At the ML-r²SCAN+rVV10 level, CuTaWO7 (C2/c) shows a formation energy from the elements of -2.1 eV per atom.